Estimated by a model fitted to DFT

Compound; Space group; System; Theory; Result
cadmium telluride (CdTe); -; F interstitial neighboring the F interstitial; ML-estimated HSE; binding energy of the complex (> 0 is attractive) for n-type limit, EF = Ec -0.21 eV
rutile tin dioxide; -; Mg-for-Sn substitution neighboring the F interstitial; surrogate HSE; binding energy of the complex (> 0 is attractive) for neutral pair from neutral constituents 1.19 eV
quartz (silica); P3221, trigonal; Ag-for-Si substitution neighboring the Cu interstitial; ML-HSE; binding energy of the complex (> 0 is attractive) for Ag_Si^-1 + Cu_i^+1 ⇌ (Ag_Si-Cu_i)^0 2.9 eV
CaF2; Fm-3m; Al on Ca's site next to interstitial vanadium (V, which isn't a vacancy); surrogate HSE; binding energy of the complex (> 0 is attractive) for Al_Ca^+1 + vanadium_i^+2 ⇌ (Al_Ca-vanadium_i)^+3 -0.35 eV
beta-silicon nitride; P63/m, hexagonal; C-for-Si substitution neighboring a S-for-N substitution; ML-HSE; binding energy of the complex (> 0 is attractive) for C_Si^0 + S_N^+1 ⇌ (C_Si-S_N)^+1 1.84 eV
gallium nitride (GaN); -; C-for-N substitution neighboring the Mn interstitial; ML-predicted HSE; binding energy of the complex (> 0 is attractive) for neutral pair from neutral constituents 2.67 eV
beta-silicon carbide; -; Ge-for-Si substitution neighboring the Li interstitial; estimated HSE; binding energy of the complex (> 0 is attractive) for EF = Ev + Eg/2 0.07 eV
argutite (germanium dioxide); -; Ga-for-O substitution neighboring the Fe interstitial; ML-predicted HSE; binding energy of the complex (> 0 is attractive) for Ga_O^+3 + Fe_i^+2 ⇌ (Ga_O-Fe_i)^+5 -0.98 eV
baddeleyite (zirconia); -; Y-for-Zr substitution neighboring the Li interstitial; estimated HSE; binding energy of the complex (> 0 is attractive) for Y_Zr^-1 + Li_i^+1 ⇌ (Y_Zr-Li_i)^0 0.29 eV
A-lanthanum oxide; -; Si-for-La substitution neighboring a Sn-for-La substitution; ML-predicted HSE; binding energy of the complex (> 0 is attractive) for Si_La^-1 + Sn_La^-1 ⇌ (Si_La-Sn_La)^-2 0.52 eV
monoclinic hafnium oxide; -; N-for-O substitution neighboring a N-for-O substitution; ML-estimated HSE; binding energy of the complex (> 0 is attractive) for N_O^+1 + N_O^+2 ⇌ (N_O-N_O)^+3 3.45 eV
aluminum nitride (AlN); -; In-for-Al substitution neighboring an Y-for-Al substitution; ML-HSE; binding energy of the complex (> 0 is attractive) for In_Al^0 + Y_Al^0 ⇌ (In_Al-Y_Al)^0 -0.09 eV